## O₇SrTl₄ (Pmn2₁)
ML-r²SCAN results
mean longitudinal polar phonon: 43.6 meV

## H₂NiO₂ (Immm)
ML-r2SCAN+U results
mean longitudinal polar phonon: 79.9 meV

## AuCuF₆ (P312)
ML-r²SCAN results
mean longitudinal polar phonon: 44.9 meV

## CaMgSi2P4 (I-4)
ML-r²SCAN results
mean longitudinal polar phonon: 36.8 meV

## O₆SrZn₅ (C2/m)
ML-r²SCAN results
mean longitudinal polar phonon: 56.8 meV

## B₁₂CaH₁₂ (P31c)
ML-r²SCAN results
mean longitudinal polar phonon: 26.2 meV

## Bi₂O₇Pt₂ (Fd3̄m)
ML-r²SCAN results
mean longitudinal polar phonon: 35.8 meV

## CsSe₃TmZn (Cmcm)
ML-r2SCAN+rVV10 and r2SCAN results
mean longitudinal polar phonon: 21.4 meV

## Zn5TeS4 (I-4)
ML-r2SCAN+rVV10 and r2SCAN results
mean longitudinal polar phonon: 39.5 meV

## P₂S₆Se (R3)
ML-r2SCAN+rVV10 and r2SCAN results
mean longitudinal polar phonon: 28.5 meV

## CaCrO4 (Cmcm)
ML-r²SCAN results
mean longitudinal polar phonon: 54.4 meV

## BeF₄K₂ (Pnma)
ML-r²SCAN results
mean longitudinal polar phonon: 37.7 meV